Machine-learning estimates, not calculations

[ML-estimated DFT-HSE06] ceria (CeO₂), Cuᵢ–V_Ce pair (remark: shallow levels aren't counted): charge-state transition level (−/+) referenced to the VBM = 1.11 eV
[ML-estimated DFT-HSE06] alpha-quartz SiO₂, S_O–Hf_Si pair (remark: shallow levels aren't counted): charge-state transition level (0/+) referenced to the VBM = 2.15 eV
[ML-DFT-HSE06] wurtzite GaN [P63mc], Cd on Ga's site next to Ti on Ga's site (remark: shallow levels aren't counted): charge-state transition level (0/+) referenced to the VBM = 0.06 eV
[ML-DFT-HSE06] wurtzite AlN [P63mc], K on Al's site next to Si on N's site (remark: shallow levels aren't counted): charge-state transition level (−/0) referenced to the VBM = 2.68 eV
[ML-DFT-HSE06] beta-Si₃N₄ [P6₃/m], V_Si–Hf_Si pair (remark: shallow levels aren't counted): charge-state transition level (3−/2−) referenced to the VBM = 3.12 eV
[surrogate DFT-HSE06] 4H-SiC, Mg_Si–As_Si pair (remark: shallow levels aren't counted): charge-state transition level (0/+) referenced to the VBM = 0.31 eV
[ML-DFT-HSE06] monoclinic ZrO₂, W_Zr–Mg_Zr pair (remark: shallow levels aren't counted): charge-state transition level (−/0) referenced to the VBM = 3.4 eV
[ML-DFT-HSE06] wurtzite ZnO [P63mc], interstitial F next to interstitial Ni (remark: shallow levels aren't counted): charge-state transition level (0/+) referenced to the VBM = 1.47 eV
[ML-estimated DFT-HSE06] ferroelectric orthorhombic HfO₂, Naᵢ–W_Hf pair (remark: shallow levels aren't counted): charge-state transition level (+/2+) referenced to the VBM = 3.33 eV
[surrogate DFT-HSE06] rutile TiO₂, Hᵢ–Se_O pair (remark: shallow levels aren't counted): charge-state transition level (3+/5+) referenced to the VBM = 0.78 eV
[estimated DFT-HSE06] corundum (Al₂O₃), Oᵢ–S_O pair (remark: shallow levels aren't counted): charge-state transition level (2−/0) referenced to the VBM = 4.48 eV
[estimated DFT-HSE06] Si, Cuᵢ–Pt_Si pair (remark: shallow levels aren't counted): charge-state transition level (0/+) referenced to the VBM = 0.47 eV